Approximate values from a learned model for known or invented materials.

ML-r2SCAN run on RhNb4S8 in P-1 finished: plasma energy ħω_p = 1.93 eV
ML-r2SCAN run on melt-quenched amorphous CoNbSi (atomic ratio Co:Nb:Si = 74:13:13) (remark: a learned potential made the glass) finished: ρ = 8.36 g cm⁻³
ML-r2SCAN+D3 run on glassy GaGeSiTeSe (atomic ratio Ga:Ge:Si:Te:Se = 22:7:24:42:5) (remark: a learned potential made the glass) finished: ΔEf = -0.13 eV per atom
ML-r2SCAN with HSE06's shift run on glassy LaInTe (atomic ratio La:In:Te = 43:25:32) (remark: a learned potential made the glass; this method failed a lab check) finished: predicted Tauc optical gap = 1.82 eV
ML-r2SCAN run on solid solution of chromium in silver at a temperature of 650 K finished: Gibbs energy of GB segregation = -0.03 eV
ML-HSE06 run on K7Pa7Cu14B2S31 in P-1 finished: predicted E_gap = 1.82 eV
ML-r2SCAN and r2SCAN+rVV10 run on trigonal NiGeSe3 in No. 162 finished: static relative permittivity = 12.5
ML-r2SCAN run on glassy Sr–Si–Y–O (14.1 at.% Sr, 13.3 at.% Si, 12.9 at.% Y and 59.8 at.% O) (remark: a learned potential made the glass) finished: ΔEf = -3.37 eV per atom
ML-r2SCAN+rVV10 run on monoclinic KLiScBr5 in No. 15 finished: electron band mass = 2.65 m₀
ML-r2SCAN+rVV10 with HSE06 band edges run on Cu3Au(111)/1L MoSSe (S side down) junction (remark: this method failed a lab check) finished: Ec − EF at the interface = 0.39 eV
ML-HSE06 run on monoclinic K3NaZn2Sn2 in No. 6, (001) surface plane, from the bulk band edges finished: ionisation energy = 2.03 eV
ML-r2SCAN run on Ca2ScInO5 in Cm finished: clamped-ion permittivity ε∞ computed with the r2SCAN functional = 3.85
an ML model of a learned potential run on glassy Ge–Y–O (22.4 at.% Ge, 13.1 at.% Y and 64.5 at.% O) finished: ρ = 4.24 g cm⁻³
ML-r2SCAN+rVV10 run on monoclinic KBrF6 in No. 12 finished: hole effective mass = 4.7 m₀
ML-r2SCAN+rVV10 run on glassy Si–Li–B–O (22.8 at.% Si, 14.9 at.% Li, 3.7 at.% B and 58.6 at.% O) (remark: a learned potential made the glass) finished: ρ = 2.30 g cm⁻³
ML-r2SCAN+rVV10 with HSE06 band edges run on ZrSiS/1L PtS2 junction (remark: this method failed a lab check) finished: Ec − EF at the interface = 0.72 eV
ML-r2SCAN with HSE06's shift run on amorphous Sb29Ga25Se46 (remark: a learned potential made the glass; this method failed a lab check) finished: predicted Tauc optical gap = 0.88 eV
ML-r2SCAN, quasi-harmonic to first order run on orthorhombic Zr3GaC in No. 63 finished: average linear CTE at 300 K (r2SCAN) = 7.0 ×10⁻⁶ K⁻¹
ML-r2SCAN, from the Fermi surface run on cubic EuRhRu4 in No. 216 finished: average Drude plasma frequency = 4.47 eV
ML-r2SCAN with HSE06 band edges run on tetragonal PdSe in No. 135, Cl dopant on a Se site (remark: further charges may be stable) finished: trap level Et − Ev (1+/0) = 0.88 eV
ML-r2SCAN run on orthorhombic SrCuGa2 in No. 63 finished: average linear thermal expansion coefficient at 300 K = 18.0 ×10⁻⁶ K⁻¹
ML-r2SCAN+rVV10 run on R-3m PdCoO2(0001) on Cmc21 Si2N2O(010) (remark: this method failed a lab check) finished: work of separation = 3.13 J/m2
ML-HSE06+SOC run on ZnSe1−xTex (x = 0.3125)/Zn0.4375Mg0.5625S0.1875Se0.8125 heterojunction on Ge(110) (remark: this method failed a lab check) finished: valence-band offset (ZnSe0.6875Te0.3125 minus Zn0.4375Mg0.5625S0.1875Se0.8125) = 1.12 eV
ML-r2SCAN run on AgNbMoO6 in P-31c (remark: without LO-TO splitting) finished: ω_max(Γ) = 780 cm-1